monoclinic La<sub>2</sub>Si<sub>2</sub>O<sub>7</sub>(011) on orthorhombic La<sub>2</sub>TiO<sub>5</sub>(001) was studied in ML-r2SCAN+rVV10 with HSE06 band edges, where its valence band step from La<sub>2</sub>TiO<sub>5</sub> to La<sub>2</sub>Si<sub>2</sub>O<sub>7</sub> equals -0.20 eV.

AgBiS2 (space group I41/amd) was studied in ML-r2SCAN meta-GGA, where its m<sub>e</sub>* equals 0.200 m_0.

trigonal SiO<sub>2</sub>(10-10) on hexagonal WC(10-10) was studied in ML-r2SCAN+rVV10 (remark: this method failed a lab check), where its work of separation W<sub>sep</sub> equals 2.69 J m-2.

intermetallic Fe<sub>53</sub>Rh (space group R32) was studied in ML-r2SCAN meta-GGA, where its rigidity modulus equals 55 GPa.

Within ML-r2SCAN+rVV10 with HSE06 band edges, 1T-PtTe<sub>2</sub>(0001) on top of cubic ZnSe(110) (remark: this method failed a lab check) is found to have an E<sub>c</sub> − E<sub>F</sub> at the interface of 0.90 eV.

Within ML-HSE06 + spin-orbit coupling, the InP<sub>0.0625</sub>As<sub>0.9375</sub>/AlSb heterojunction (substrate: Al<sub>0.1875</sub>Ga<sub>0.8125</sub>Sb(001)) (remark: this method failed a lab check) is found to have a conduction band step from InAs<sub>0.9375</sub>P<sub>0.0625</sub> to AlSb of 1.40 eV.

Within an ML model of the study of adsorption in HSE06+D4 (starting from r2SCAN's structures), Gd<sub>2</sub>Ga<sub>4</sub>Si<sub>3</sub>Au<sub>5</sub>(210) (space group Pnma) is found to have a S* adsorption energy ΔE<sub>ads</sub> (hybrid DFT, HSE06+D4) of -1.72 eV.

Within ML-r2SCAN+rVV10 with HSE06 band edges, TiAl(101) on LaScO<sub>3</sub>(001) is found to have an E<sub>c</sub> − E<sub>F</sub> at the interface of 1.49 eV.

Li<sub>2</sub>HgSiTe<sub>4</sub>(102) (space group I-42m) was studied in ML-r2SCAN+rVV10, where its VBM depth below vacuum equals 5.40 eV.

Within ML-HSE06 hybrid DFT, ZnCo<sub>2</sub>SbO<sub>6</sub> (space group P1) is found to have a high-frequency dielectric constant of 4.70.

Within ML-r2SCAN meta-GGA, intermetallic SrZn<sub>5</sub>CuAg (space group P4/mnc) is found to have a ħω_p of 5.74 eV.

Within ML-r2SCAN+rVV10 with HSE06 band edges, fluorite-type NiSi<sub>2</sub>(110) on top of orthorhombic InSbS<sub>3</sub>(001) (remark: this method failed a lab check) is found to have an E<sub>c</sub> − E<sub>F</sub> at the interface of 0.25 eV.